# Predictions of a model fitted to DFT for possibly hypothetical materials

AgCuAl2Te4 (I-4), interstitial H | an ML model of the study of a defect (r2SCAN, against HSE06's band edges) (remark: further charges may be stable) | E_f(defect) at EF = (EV + EC)/2 for the most favorable chemical potentials: 1.50 eV
Cu2SiS3 (Cc), O-for-Cu substitution, growth conditions most conducive to defect formation | ML-r2SCAN with HSE06 band edges (remark: further charges may be stable) | defect formation energy E^f for a mid-gap Fermi level: 2.08 eV
Zn4Se3S (R3m), N on Se's site, in the growth that favours it most | ML-r2SCAN with HSE06 band edges (remark: further charges may be stable) | defect formation energy E^f for a mid-gap Fermi level: 1.49 eV
Lu3Mg2CrS8 (R-3m), Cr vacancy, growth conditions most conducive to defect formation | ML-r2SCAN+rVV10 with HSE06 band edges (remark: further charges may be stable) | defect formation energy E^f for a mid-gap Fermi level: 3.05 eV
Ba2SrTeO6 (R-3), Hf-for-Te substitution, growth conditions most conducive to defect formation | ML-r2SCAN with HSE06 band edges (remark: further charges may be stable) | defect formation energy E^f for a mid-gap Fermi level: 0.43 eV
K4ZnAs2 (R-3m), Co interstitial defect, growth conditions most conducive to defect formation | ML-r2SCAN+rVV10 with HSE06 band edges (remark: further charges may be stable) | defect formation energy E^f for a mid-gap Fermi level: 1.43 eV
Ca6ZrSe8 (Fm-3m), Zr-on-Se antisite, growth conditions most conducive to defect formation | ML-r2SCAN with HSE06 band edges (remark: further charges may be stable) | defect formation energy E^f for a mid-gap Fermi level: 2.32 eV
GdLa2N3 (P-3m1), interstitial N, growth conditions most conducive to defect formation | ML-r2SCAN with HSE06 band edges (remark: further charges may be stable) | defect formation energy E^f for a mid-gap Fermi level: 1.89 eV
ScBiSe3 (P2_1/m), Bi-on-Sc antisite, growth conditions most conducive to defect formation | ML-r2SCAN+rVV10 with HSE06 band edges (remark: further charges may be stable) | defect formation energy E^f for a mid-gap Fermi level: 0.05 eV
TlIn3S3 (Pnnm), interstitial Cu | an ML model of the study of a defect (r2SCAN, against HSE06's band edges) (remark: further charges may be stable) | E_f(defect) at EF = (EV + EC)/2 for the most favorable chemical potentials: 0.43 eV
ordered Ga0.5Al1.5O3 (R-3), Li interstitial defect, growth conditions most conducive to defect formation | ML-r2SCAN with HSE06 band edges (remark: further charges may be stable) | defect formation energy E^f for a mid-gap Fermi level: 1.76 eV
GeS (Pnma), Ge vacancy, in the growth that favours it most | ML-r2SCAN+rVV10 with HSE06 band edges (remark: further charges may be stable) | defect formation energy E^f for a mid-gap Fermi level: 0.49 eV
In2GeSe (I-42d), Mg-for-In substitution, growth conditions most conducive to defect formation | ML-r2SCAN+rVV10 with HSE06 band edges (remark: further charges may be stable) | defect formation energy E^f for a mid-gap Fermi level: 1.63 eV
Li2Be2SeS2O12 (Cc), Be-on-Li antisite, growth conditions most conducive to defect formation | ML-r2SCAN with HSE06 band edges (remark: further charges may be stable) | defect formation energy E^f for a mid-gap Fermi level: 1.64 eV
RbBi3S5 (Pnma), interstitial Bi, growth conditions most conducive to defect formation | ML-r2SCAN+rVV10 with HSE06 band edges (remark: further charges may be stable) | defect formation energy E^f for a mid-gap Fermi level: 0.69 eV
NaZnP (P4/nmm), Te-for-P substitution, growth conditions most conducive to defect formation | ML-r2SCAN with HSE06 band edges (remark: further charges may be stable) | defect formation energy E^f for a mid-gap Fermi level: 1.21 eV